Estimated by a model fitted to DFT

ML-estimated HSE06 predicts that Cl at an interstitial site and the Zn-on-Si substitution side by side in silicon (remark: shallow levels aren't counted) has a ε(0/-1) referenced to the valence band edge of 0.48 eV.
ML-predicted HSE06 predicts that the first-neighbour pair formed by the O monovacancy and a single Re atom replacing Mg in MgO (space group Fm-3m) (remark: shallow levels aren't counted) has a +1/0 level relative to the VBM of 4.78 eV.